Predictions of a model fitted to DFT for materials that may not exist

ML-DFT-r2SCAN gives Bi2MgO5 [Cmcm] an intrinsic resistivity at 300 K of 58 uOhm cm.